Learned estimates of DFT results for materials that may not exist.

Rh(001) on TeO2(100) (paratellurite structure) by ML-r2SCAN+rVV10 (remark: this method failed a lab check) -> reversible work per unit area to separate the interface into two free surfaces 1.36 J/m^2
Tl(0001) on HfO2(001) (tetragonal zirconia structure) by ML-r2SCAN+rVV10 (remark: this method failed a lab check) -> reversible work per unit area to separate the interface into two free surfaces 0.43 J/m^2
Si-terminated FeSi-structured CoSi(111)–CuPd(110) interface by ML-r2SCAN+rVV10 (remark: this method failed a lab check) -> reversible work per unit area to separate the interface into two free surfaces 3.49 J/m^2
rock salt-structured TaC(110)–Rh(001) interface by ML-r2SCAN+rVV10 (remark: this method failed a lab check) -> reversible work per unit area to separate the interface into two free surfaces 5.26 J/m^2
SiO2(0001) (quartz type)–Cd(0001) interface by ML-r2SCAN+rVV10 (remark: this method failed a lab check) -> reversible work per unit area to separate the interface into two free surfaces 0.26 J/m^2
In2O3(110) (bixbyite type)–CoAl(110) interface by ML-r2SCAN+rVV10 (remark: this method failed a lab check) -> reversible work per unit area to separate the interface into two free surfaces 2.04 J/m^2
AgMg(110) on VC(001) (rock salt structure) by ML-r2SCAN+rVV10 (remark: this method failed a lab check) -> reversible work per unit area to separate the interface into two free surfaces 1.70 J/m^2
CoAl(110) on MgSiN2(100) (β-NaFeO2 structure) by ML-r2SCAN+rVV10 (remark: this method failed a lab check) -> reversible work per unit area to separate the interface into two free surfaces 2.18 J/m^2
B-type pentoxide-structured Nb2O5(100)–Pd(111) interface by ML-r2SCAN+rVV10 (remark: this method failed a lab check) -> reversible work per unit area to separate the interface into two free surfaces 1.06 J/m^2
N-terminated δ-MoN-structured MoN(11−20)–Ir(001) interface by ML-r2SCAN+rVV10 (remark: this method failed a lab check) -> reversible work per unit area to separate the interface into two free surfaces 3.11 J/m^2
N-terminated ε-Fe2N-structured Ta2N(0001)–Cu3Au(111) interface by ML-r2SCAN+rVV10 (remark: this method failed a lab check) -> reversible work per unit area to separate the interface into two free surfaces 1.71 J/m^2
Hf-terminated orthorhombic perovskite-structured SrHfO3(101)–Sr(001) interface by ML-r2SCAN+rVV10 (remark: this method failed a lab check) -> reversible work per unit area to separate the interface into two free surfaces 1.32 J/m^2